Learned estimates of DFT results (not first-principles results)

| Crystal | Space group | System | Method | Remark | Result |
|---|---|---|---|---|---|
| columbite MgNb$_{2}$O$_{6}$(110) covered by orthorhombic SrN$_{6}$(011) | - | - | ML-r2SCAN+rVV10 | this method failed a lab check | work of separation 0.82 J/m² |
| cubic BaSnO$_{3}$(100) contacted by rock-salt NdTe(100) | - | - | ML-r2SCAN+rVV10 with HSE06 band edges | this method failed a lab check; 4f levels left out | electron barrier -0.79 eV |
| Ag$_{2}$O (argentous oxide) | Cmcm, no. 63 | (010) surface, from the bulk band edges | ML-r2SCAN meta-GGA | - | ionization energy 5.57 eV |
| amorphous SiO2/HfO2 with an oxide layer of 75% Sr and 25% Dy | - | - | ML-r2SCAN meta-GGA | a learned potential made the glass; this method failed a lab check; the HfO2 is largely crystalline | threshold shift -1.004 V |
| zinc blende-structured SiC(110)/Zn(0001) interface | - | - | ML-r2SCAN+rVV10 with HSE06 band edges | - | electron barrier 0.56 eV |
| GeVO(PO$_{4}$) | Pnma, no. 62 | - | ML-r2SCAN+U and HSE06 | - | static permittivity 11.1 |
| anti-Ruddlesden-Popper Ca$_{4}$P$_{2}$O(001) contacted by fcc Pt(110) | - | - | ML-r2SCAN+rVV10 with HSE06 band edges | this method failed a lab check | electron barrier 0.74 eV |
| C$_{4}$S$_{2}$F$_{12}$ (001) surface | P2$_{1}$/c, no. 14 | - | ML-r2SCAN+rVV10 | - | ionization energy 7.90 eV |